Surrogate-model predictions

crystal	symmetry	case	method	remark	result
zinc-blende InP	-	pair made of vanadium at an interstitial site and Zn at the In position	ML-estimated HSE	-	binding energy (positive if they attract) (Zn_In(-1) + vanadium_i(+2) → Zn_In–vanadium_i(+1)) 0.96 eV
rutile GeO2	P42/mnm	Lu_Ge-Zn_Ge complex	ML-HSE06	-	binding energy (positive if they attract) (between neutral defects) 1.05 eV
zinc-blende AlAs	-	1NN complex of one H atom in an interstitial position with a single I atom replacing As	estimated HSE06	shallow levels aren't counted	ε(+3/+1) referenced to the valence band edge 0.1 eV
baddeleyite-type HfO2	-	first-neighbour pair formed by the N interstitial and interstitial Li	ML-estimated HSE06	-	stabilization energy of the pair in Li_i(+1) + N_i(+3) → Li_i–N_i(+4) -0.15 eV
beta-Ga2O3	C2/m	F on O's site next to Y on Ga's site	surrogate HSE06	-	binding energy with the Fermi level at mid-gap 0.16 eV
zinc-blende CdTe	F-43m	nearest-neighbour configuration of interstitial F and one As atom in place of a host Te atom	surrogate HSE06	-	binding energy (positive if they attract) (As_Te(-1) + F_i(+1) → As_Te–F_i(0)) 0.72 eV
hexagonal La2O3	P-3m1	Hf_La-Zn_La complex	estimated HSE06	shallow levels aren't counted	transition level above valence band (0/-2) 4.73 eV
AlN	P63mc	Ta on interstitial sites carrying total charge 0, wurtzite	surrogate HSE06	-	migration barrier 1.52 eV